Surrogate-model predictions

Within ML-predicted HSE, an interstitial vanadium atom next to an As substitutional on Hf in m-HfO₂ is found to have an association energy ((As_Hf-vanadiumᵢ)⁻³ from As_Hf⁻³ + vanadiumᵢ⁰, isolated defects minus complex) of 1.72 eV. H at a C site paired with Sb substituting for Si in 4H-SiC was studied in estimated HSE06, where its binding energy for all-neutral constituents equals 3.69 eV.